Crystal & Symmetry & Theory & Result \\
\hline
CrIn$_{6}$Ni$_{2}$Ir$_{4}$ & No. 42 & ML-r2SCAN & Debye temperature 291 K \\
ZnAlSiO4(OH) & P21 & ML-r2SCAN shifted to the HSE06 gap & E$_{onset}$ (direct absorption, α = 1/μm) 6.6 eV \\
Hf3ScAlBi3 & Amm2 & ML-r2SCAN+rVV10 & first (lowest) plasmon energy 16 eV \\
V$_{4}$AuAlC$_{2}$ & No. 187 & ML-r2SCAN & rms Fermi velocity ⟨v_F²⟩^(1/2) 3.0 ×10⁵ m/s \\
V$_{4}$InC$_{2}$Ge & No. 187 & ML-r2SCAN & average volume per atom 12 A^3/atom \\
Ce$_{3}$Ni$_{13}$B$_{2}$ & No. 191 & ML-r2SCAN & charge-current spin polarization P$_{j}$ -12 % \\
Sc2NiTe & R-3m & ML-r2SCAN+rVV10 & reflectivity at 450 nm 41 % \\
Mg$_{3}$Rh$_{13}$ & No. 38 & ML-r2SCAN & min. plasma freq. 3.2 eV \\